Surrogate-model predictions

| formula | symmetry | case | method | result |
|---|---|---|---|---|
| beta-Ga2O3 | C2/m | C on O's site next to interstitial Cu | surrogate HSE06 | Eb (positive means attraction) for C_O⁰ + Cuᵢ²⁺ → (C_O-Cuᵢ)²⁺ 0.7 eV |
| diamond-cubic Ge | Fd-3m, No. 227 | O_Ge–Zn_Ge center | ML-predicted HSE06 | Eb (positive means attraction) for O_Ge⁺ + Zn_Ge²⁻ → (O_Ge-Zn_Ge)⁻ 1.46 eV |
| N₂OSi₂ | Cmc2₁, No. 36 | O_N–Te_O center | ML-predicted HSE06 | Eb (positive means attraction) for EF at the VBM -0.68 eV |
| zinc-blende AlAs | F-43m, No. 216 | N_As–v_Al center | ML-predicted HSE06 | Eb (positive means attraction) for N_As⁰ + v_Al²⁻ → (N_As-v_Al)²⁻ 0.49 eV |
| theta-Al₂O₃ | C2/m, No. 12 | Zn_Al–v_Al center | ML-estimated HSE06 | Eb (positive means attraction) for Zn_Al⁰ + v_Al⁺ → (Zn_Al-v_Al)⁺ 0.25 eV |
| zinc-blende GaSb | F-43m, No. 216 | B_Ga–Sbᵢ center | estimated HSE06 | Eb (positive means attraction) for B_Ga⁰ + Sbᵢ⁺ → (B_Ga-Sbᵢ)⁺ 0.44 eV |
| bixbyite In2O3 | Ia-3 | P on In's site next to interstitial F | ML-HSE06 | Eb (positive means attraction) for P_In²⁺ + Fᵢ⁻ → (P_In-Fᵢ)⁺ 1.11 eV |
| diamond cubic Si | Fd-3m, No. 227 | Ag_Si–Liᵢ center | surrogate HSE06 | Eb (positive means attraction) for neutral pair from neutral constituents 1.2 eV |
| wurtzite AlN | - | Hf_Al–Lu_Al center | surrogate HSE06 | Eb (positive means attraction) for Hf_Al⁰ + Lu_Al⁰ → (Hf_Al-Lu_Al)⁰ 0.43 eV |
| ordered Hf₀.₅Zr₀.₅O₂ | Pc, No. 7 | As_Zr–Y_Zr center, ordered alloy | ML-estimated HSE06 | Eb (positive means attraction) for neutral pair from neutral constituents 3.54 eV |
| hexagonal GaN | - | S_N–v_Ga center | surrogate HSE06 | Eb (positive means attraction) for neutral pair from neutral constituents 4.02 eV |
| monoclinic HfO2 | P21/c | Se on O's site next to Zr on Hf's site | ML-estimated HSE06 | Eb (positive means attraction) for Se_O⁶⁺ + Zr_Hf⁰ → (Se_O-Zr_Hf)⁶⁺ -0.06 eV |
| quartz (O₂Si) | P3₂21, No. 154 | Nb_Si–Liᵢ center | ML-estimated HSE06 | Eb (positive means attraction) for EF at the VBM -0.93 eV |
| cuprite (Cu₂O) | - | Cl_O–N_O center | estimated HSE06 | Eb (positive means attraction) for Cl_O⁺ + N_O⁻ → (Cl_O-N_O)⁰ 0.49 eV |
| zinc-blende InP | F-43m, No. 216 | As_In–B_In center | ML-predicted HSE06 | Eb (positive means attraction) for EF at the CBM 0.13 eV |
| cubic AsB | F-43m, No. 216 | As_B–Naᵢ center | surrogate HSE06 | Eb (positive means attraction) for EF at the VBM -0.97 eV |